Machine-learning estimates for materials that may not exist (not first-principles results).

With ML-DFT (r2SCAN), we obtain for the TiMgTeO6 (11-24) surface [No. 163] (from the bulk band edges) a CBM depth below vacuum of 4.99 eV.
With ML-DFT (r2SCAN), we obtain for ZnCrZr2N [No. 123] a solar absorptance of an opaque sample of 47.4 %.
With ML-r2SCAN+rVV10 shifted to the HSE06 gap, we obtain for C11H11BrOS2 [No. 2] an Abbe no. of 15.1.
With ML-DFT (r2SCAN), we obtain for Ni2LaGeSb [No. 129] an elastic constant C44 of 61.7 GPa.
Calculations on HgMg2Te3 [No. 144] with ML-r2SCAN with spin–orbit coupling yield a spin-orbit-induced spin splitting in the conduction band of 0.0 meV.
With ML-DFT (r2SCAN), we obtain for Ca3Hf3V3P7 [R-3m] an interband part of Im ε(ω) at a photon energy of 2 eV of 12.4.
Calculations on BaGeN2 [No. 122] with ML-r2SCAN shifted to the HSE06 gap yield a refractive index along the c axis at 589 nm of 2.34.
Calculations on RuMg4Ca [No. 11] with ML-DFT (r2SCAN) yield a spin polarization of the current of 14 %.
Calculations on ordered Ba0.5Ca0.5Y3Sc3Zn2O12 [No. 174] with ML-DFT (r2SCAN) yield a Poisson ratio (ν) of 0.303.
Calculations on Mn4Fe32Si9Ir3 [No. 164] with ML-DFT (r2SCAN) yield an interband part of Im ε(ω) at a photon energy of 0.5 eV of 79.
Calculations on MoGa2O5 [No. 12] with ML-DFT (r2SCAN) yield a net magnetization of 0.002 T.
Calculations on RbLuS2 [P63/mmc] with ML-r2SCAN and r2SCAN+rVV10 yield a below-bandgap Fresnel reflectance of 0.131.
With ML-r2SCAN+U, we obtain for ordered Mg0.125Cd0.875CoSi2O6 [No. 4] a net magnetization of 0.012 T.
Calculations on titanium substituting for magnesium (Ti(Mg)) in Bi2MgSe4 [No. 227] (growth conditions giving the lowest defect formation energy) with ML-r2SCAN with HSE06 band edges (remark: further charges may be stable) yield a formation energy (charge 0, Fermi level at VBM) of 1.00 eV.
Calculations on ZnCaP2O7 [P-1] (at 300 K) with ML-r2SCAN+U yield a Cv-weighted anharmonic phonon linewidth as % of frequency of 3.11.
With ML-DFT (r2SCAN), we obtain for Pb2Os3La2Na3 [No. 127] a Poisson ratio (ν) of 0.289.